Estimated by a model fitted to DFT

ML-r2SCAN+rVV10 gives the tetragonal Pt2Si(101)/tetragonal TeO2(100) interface (remark: this method failed a lab check: work of separation) a work of separation W_sep of 0.6 J m-2.
ML-r2SCAN+rVV10 gives P4/mmm Ba2Nb5O9(001) on P41212 SiO2(100) (remark: this method failed a lab check: work of separation) a work of separation W_sep of 2.2 J m-2.
ML-r2SCAN+rVV10 gives the cubic Rh(111)/cubic TaC(100) interface a work of separation W_sep of 3.6 J m-2.
ML-r2SCAN+rVV10 gives Li(110) deposited on LiCl(110) (remark: this method failed a lab check: a work of adhesion's change between two substrates) a work of separation W_sep of 0.5 J m-2.
ML-r2SCAN+rVV10 predicts that the tetragonal ZnSiAs2(110)/cubic ScPtSb(110) interface has a work of separation W_sep of 1.4 J m-2.
ML-r2SCAN+rVV10 gives Fm-3m Au(110) on Immm RbO(001) (remark: this method failed a lab check: work of separation) a work of separation W_sep of 0.6 J m-2.
ML-r2SCAN+rVV10 gives the cubic HfMo2(100)/tetragonal FePt(101) interface a work of separation W_sep of 4 J m-2.
ML-r2SCAN+rVV10 predicts that P42/mnm NiF2(100) on R-3m RbNdO2(10-14) has a work of separation W_sep of 0.7 J m-2.